- Sc2Mg3Zr (P4/mmm, tetragonal): ML-r2SCAN imaginary dielectric function ε2 (interband only) at 0.5 eV 57